# ML estimates for materials that may not exist

Ge2CrO6 (P-1) by ML-PBE0 => estimated band-gap energy 2.94 eV
PtTa(VO4)3 (P1) by ML-HSE06 => estimated band-gap energy 2.71 eV
Ca4LiCu (C2/c) by ML-HSE06 => estimated band-gap energy 0.00 eV
ordered ZnSe0.5Te0.5 (P3m1) by ML-HSE06 => estimated band-gap energy 1.61 eV
(TaO2)W2F13 (P-1) by ML-HSE06 => estimated band-gap energy 6.17 eV
B5H27C10 (I4mm) by ML-HSE06 => estimated band-gap energy 6.65 eV
CeBa2F8 (C2/m) by ML-HSE06 => estimated band-gap energy 4.40 eV
Yb4SbN3 (P-1) by ML-HSE06 => estimated band-gap energy 0.08 eV
Mn4N3 (R3m) by ML-HSE06 => estimated band-gap energy 0.00 eV
LiYS2 (Fd-3m) by ML-HSE06 => estimated band-gap energy 2.84 eV
HfBi2Pd2O9 (P-1) by ML-HSE06 => estimated band-gap energy 1.81 eV
RbBiUSe3 (Cmcm) by ML-HSE06 => estimated band-gap energy 1.27 eV
InGeSe3 (P-31m) by an ML model of an optimally tuned hybrid with spin-orbit coupling => estimated band-gap energy 1.59 eV
SrGe7N10 (Pc) by ML-HSE06 => estimated band-gap energy 3.78 eV
Sc31VO32(O2)16 (Cm) by ML-HSE06 => estimated band-gap energy 4.35 eV
SrSc2Ga2Ge2O11 (R-3c) by ML-HSE06 => estimated band-gap energy 5.37 eV